Formula	Method	Interface energy [J/m²]
TiAl2 contact to AlN(10-10)	ML-r²SCAN	2.13